# Properties predicted by machine learning for possibly hypothetical materials (not simulated directly)

ML-DFT-r2SCAN run on Pu8Al32Zn4Ni7 (Pmma) finished: predicted E_g^SOC = 0.00 eV
ML-DFT-r2SCAN run on Y5AlSn3B8Pd6 (R32, no. 155) finished: predicted E_g^SOC = 0.00 eV
ML-DFT-r2SCAN run on intermetallic MgNbZn2 (P4/mmm, no. 123) finished: predicted E_g^SOC = 0.00 eV
ML-DFT-r2SCAN run on intermetallic MnBeSn (Cmcm, no. 63) finished: predicted E_g^SOC = 0.00 eV